Values estimated by a neural network

Task: estimate the ML-r²SCAN+rVV10 result for a CuZn (110)/Mo2N (001) stack (remark: this method failed a lab check).
Answer: work of separation W_sep 2.77 J/m²

Q: What does ML-r²SCAN+rVV10 give for a Cd (0001)/polar orthorhombic hafnia-structured ZrO2 (210) stack (remark: this method failed a lab check)?
A: The work of separation W_sep is 0.70 J/m².

Q: What does ML-r²SCAN+rVV10 give for a La (001)/Pt2Si (100) stack (remark: this method failed a lab check)?
A: The work of separation W_sep is 3.47 J/m².

Q: What does ML-r²SCAN+rVV10 give for an Y (0001)/ThO2 (111) stack (remark: this method failed a lab check)?
A: The work of separation W_sep is 1.37 J/m².

Task: estimate the ML-r²SCAN+rVV10 result for an Ag (111)/PbWO4 (001) stack (remark: this method failed a lab check).
Answer: work of separation W_sep 0.53 J/m²

Task: estimate the ML-r²SCAN+rVV10 result for a Pb (111)/CaF2 (111) stack (remark: this method failed a lab check).
Answer: work of separation W_sep 0.27 J/m²

Task: estimate the ML-r²SCAN+rVV10 result for Cd(0001) on Li2CO3(001) (zabuyelite structure) (remark: this method failed a lab check).
Answer: work of separation W_sep 0.32 J/m²

Task: estimate the ML-r²SCAN+rVV10 result for Nb(110) on NiGe(111) (MnP structure) (remark: this method failed a lab check).
Answer: work of separation W_sep 3.71 J/m²

Task: estimate the ML-r²SCAN+rVV10 result for an In (101)/TiN (110) stack (remark: this method failed a lab check).
Answer: work of separation W_sep 1.99 J/m²

Task: estimate the ML-r²SCAN+rVV10 result for a Cu3Au (111)/NiSi2 (110) stack (remark: this method failed a lab check).
Answer: work of separation W_sep 2.68 J/m²

Task: estimate the ML-r²SCAN+rVV10 result for Al(001) on WSi2(001) (molybdenum disilicide structure) (remark: this method failed a lab check).
Answer: work of separation W_sep 2.52 J/m²

Q: What does ML-r²SCAN+rVV10 give for an Al (111)/TiSi (210) stack (remark: this method failed a lab check)?
A: The work of separation W_sep is 2.18 J/m².